Estimated by a model fitted to DFT

bixbyite indium sesquioxide, (Si_In–Be_In) defect complex
functional: ML-predicted DFT-HSE06
Eb for Be_In^-1 + Si_In^+1 → (Be_In-Si_In)^0 (isolated defects minus complex): 0.64 eV

zinc-blende GaAs (space group F-43m), Ge on Ga's site next to interstitial Li
functional: surrogate DFT-HSE06
Eb for Ge_Ga^+1 + Li_i^+1 → (Ge_Ga-Li_i)^+2 (isolated defects minus complex): -0.36 eV

4H-carborundum (space group P6_3mc), (N_i–Mo_C) defect complex
functional: ML-estimated DFT-HSE06
Eb for Mo_C^+2 + N_i^+1 → (Mo_C-N_i)^+3 (isolated defects minus complex): -0.41 eV

monoclinic hafnium dioxide (space group P2_1/c), (N_i–Y_Hf) defect complex
functional: ML-predicted DFT-HSE06
Eb for Fermi level at the host's own trapped hole's level (isolated defects minus complex): 0.57 eV

GaN (gallium mononitride), (Hf_Ga–Ge_Ga) defect complex
functional: surrogate DFT-HSE06
Eb for Ge_Ga^+1 + Hf_Ga^+1 + 2 e⁻ → (Ge_Ga-Hf_Ga)^0 (isolated defects minus complex): -0.43 eV

Si (elemental silicon), (Si_i–Co_i) defect complex
functional: ML-estimated DFT-HSE06
Eb for Co_i^0 + Si_i^0 → (Co_i-Si_i)^0 (isolated defects minus complex): 1.56 eV

monoclinic gallia, (Li_i–H_i) defect complex
functional: ML-predicted DFT-HSE06
Eb for neutral pair from neutral constituents (isolated defects minus complex): 0.03 eV

AlN (aluminium nitride), (Cl_i–As_N) defect complex
functional: ML-estimated DFT-HSE06
Eb for As_N^+2 + Cl_i^+1 → (As_N-Cl_i)^+3 (isolated defects minus complex): -0.03 eV

InGaZnO4 (indium gallium zinc oxide) (space group P2/m), (Se_O–Ag_Ga) defect complex, ordered arrangement of the alloy atoms
functional: ML-estimated DFT-HSE06
Eb for Fermi energy at mid-gap (isolated defects minus complex): 1.22 eV

C (space group Fd-3m), interstitial F next to interstitial Li
functional: estimated DFT-HSE06
Eb for F_i^-1 + Li_i^+1 → (F_i-Li_i)^0 (isolated defects minus complex): 2.02 eV

wurtzite ZnO (space group P63mc), Mg on Zn's site next to interstitial Cl
functional: ML-estimated DFT-HSE06
Eb for neutral pair from neutral constituents (isolated defects minus complex): 0.13 eV

α-Al2O3 (space group R-3c), Al on O's site next to Ca on Al's site
functional: ML-predicted DFT-HSE06
Eb for Al_O^+3 + Ca_Al^-1 → (Al_O-Ca_Al)^+2 (isolated defects minus complex): 2.68 eV

monoclinic ZrO2 (space group P21/c), W on Zr's site next to interstitial H
functional: ML-DFT-HSE06
Eb for W_Zr^+2 + H_i^+1 → (W_Zr-H_i)^+3 (isolated defects minus complex): -0.12 eV

sinoite (disilicon dinitride oxide), (F_i–Ca_Si) defect complex
functional: ML-predicted DFT-HSE06
Eb for Ca_Si^+1 + F_i^0 → (Ca_Si-F_i)^+1 (isolated defects minus complex): 2.07 eV

molybdenite (molybdenum(IV) sulfide) (space group P6_3/mmc), (P_S–Ga_S) defect complex
functional: ML-predicted DFT-HSE06
Eb for Ga_S^0 + P_S^-1 → (Ga_S-P_S)^-1 (isolated defects minus complex): 0.37 eV

rutile TiO2 (space group P42/mnm), Na on Ti's site next to a vacancy of Ti
functional: estimated DFT-HSE06
Eb for Na_Ti^-1 + v_Ti^0 → (Na_Ti-v_Ti)^-1 (isolated defects minus complex): 0.91 eV

CdTe (cadmium(II) telluride), (Cu_Cd–As_Te) defect complex
functional: ML-predicted DFT-HSE06
Eb for neutral pair from neutral constituents (isolated defects minus complex): 0.48 eV

zincblende SiGe, (Cr_i–Sn_Ge) defect complex, ordered arrangement of the alloy atoms
functional: surrogate DFT-HSE06
Eb for Sn_Ge^0 + Cr_i^+1 → (Sn_Ge-Cr_i)^+1 (isolated defects minus complex): 0.12 eV

zinc-blende AlAs (space group F-43m), As on Al's site next to a vacancy of As
functional: ML-estimated DFT-HSE06
Eb for neutral pair from neutral constituents (isolated defects minus complex): 1.87 eV

ZrSiO4 (space group I41/amd), Be on Si's site next to Ga on Si's site
functional: surrogate DFT-HSE06
Eb for Be_Si^-1 + Ga_Si^-1 → (Be_Si-Ga_Si)^-2 (isolated defects minus complex): -0.08 eV

rutile SnO2 (space group P42/mnm), Mg on Sn's site next to a vacancy of O
functional: estimated DFT-HSE06
Eb for Fermi energy at mid-gap (isolated defects minus complex): 2.32 eV

beta-trisilicon tetranitride (space group P6_3/m), (v_Si–Hf_Si) defect complex
functional: surrogate DFT-HSE06
Eb for Hf_Si^0 + v_Si^0 → (Hf_Si-v_Si)^0 (isolated defects minus complex): 1.34 eV

h-BN (space group P63/mmc), Sc on B's site next to interstitial F
functional: ML-predicted DFT-HSE06
Eb for Sc_B^0 + F_i^-1 → (Sc_B-F_i)^-1 (isolated defects minus complex): 1.44 eV

alpha-quartz germanium oxide, (P_Ge–Ca_Ge) defect complex
functional: estimated DFT-HSE06
Eb for Fermi energy at the conduction band edge (isolated defects minus complex): 1.72 eV

alpha-quartz silicon(IV) oxide (space group P3_221), (Na_i–P_Si) defect complex
functional: surrogate DFT-HSE06
Eb for P_Si^+1 + Na_i^+1 → (P_Si-Na_i)^+2 (isolated defects minus complex): -1.29 eV

HfZrO4 (hafnium zirconate) (space group Pc), (Ge_Zr–Ga_Zr) defect complex, ordered arrangement of the alloy atoms
functional: ML-predicted DFT-HSE06
Eb for Fermi energy at mid-gap (isolated defects minus complex): 0.3 eV

hexagonal La2O3 (space group P-3m1), K on La's site next to O on La's site
functional: ML-estimated DFT-HSE06
Eb for K_La^0 + O_La^+1 → (K_La-O_La)^+1 (isolated defects minus complex): 1.31 eV

cubic BAs, complex formed by fluorine incorporated on the arsenic sublattice and copper incorporated on the boron sublattice
functional: ML-DFT-HSE06
Eb for Cu_B^-1 + F_As^+1 → (Cu_B-F_As)^0 (isolated defects minus complex): 2.92 eV

Ge (germanium), vanadium at an interstitial site next to nitrogen at an interstitial site
functional: surrogate DFT-HSE06
Eb for N_i^-1 + vanadium_i^+1 → (N_i-vanadium_i)^0 (isolated defects minus complex): 1.79 eV

GaP (gallium monophosphide), (Ti_Ga–Si_Ga) defect complex
functional: estimated DFT-HSE06
Eb for Fermi energy at the valence band edge (isolated defects minus complex): -0.31 eV

MgO (magnesium monoxide), (H_i–I_O) defect complex
functional: ML-DFT-HSE06
Eb for neutral pair from neutral constituents (isolated defects minus complex): 3.34 eV

2H-tungsten(IV) selenide, (v_W–Si_W) defect complex
functional: ML-predicted DFT-HSE06
Eb for neutral pair from neutral constituents (isolated defects minus complex): 0.82 eV